Crystal	Space group	Functional	Remark	Result
C10H14BrN3O2	Cc	ML-r2SCAN with spin–orbit coupling	-	valence-band spin-splitting energy 0.23 meV
ZrTi2Mo	P4/mmm	ML-DFT-r2SCAN	-	reflectivity for light of wavelength 550 nm 55.7 %
Cu(NO3)F	Pna2_1	ML-r2SCAN+U+rVV10	-	predicted Eg (direct) 2.32 eV
BeSe(110) contacted by Ni3Sn4(100)	-	ML-r2SCAN+rVV10 with HSE06 band edges	this method failed a lab check	p-type SBH 1.61 eV
Sc2RhSnBe	C2/m	ML-DFT-r2SCAN	-	largest intraband plasma frequency 3.40 eV
La21Fe2CoSe15	P1	ML-DFT-r2SCAN	-	product of resistivity and electron mean free path along the most favourable axis 50.9 ×10⁻¹⁶ Ω m²
ordered Al1.5In1.5Fe4Co8As	P4mm	ML-DFT-r2SCAN	-	E 228 GPa
BaPt2Ge2	I4/mmm	ML-DFT-r2SCAN	-	predicted Eg (with SOC) 0.00 eV